# Learned estimates of DFT results

| crystal | symmetry | system | theory | remark | result |
|---|---|---|---|---|---|
| bilayer PtI4 | - | - | ML-r2SCAN+rVV10 | this method failed a lab check | work of separation 0.267 J/m² |
| In2LiS4 | Fd-3m | one indium and one lithium atom with their lattice sites swapped, charge: 0 | ML-DFT (r2SCAN) | - | swap energy ΔE_swap for two nearby atoms 0.68 eV |
| Hf3MoN12WZr3 (110) | Cmc21 | from the bulk band edges | ML-hybrid DFT (HSE06) | - | E_vac − E_VBM 5.93 eV |
| CoRu2Ta | P4/mmm | - | ML-DFT (r2SCAN) | - | formation energy per atom -0.15 eV atom⁻¹ |
| amorphous 56.7SiO2–36.4SrO–7B2O3 (mol%) | - | - | ML-r2SCAN+rVV10 | a learned potential made the glass | formation energy -3.07 eV atom⁻¹ |
| C12H12Br2CuN2 | C2/c | at a temperature of 300 K | ML-DFT (r2SCAN) | - | isotopically pure lattice thermal conductivity 1.34 W/mK |
| Li2Na3O6Pu | C2/m | - | ML-hybrid DFT (HSE06) | - | electronic dielectric constant 3.56 |
| Gd3NbO7(100)/Na2Te(111) interface | - | - | ML-r2SCAN+rVV10 with HSE06 band edges | 4f levels left out | E_v(Gd3NbO7) - E_v(Na2Te) -1.79 eV |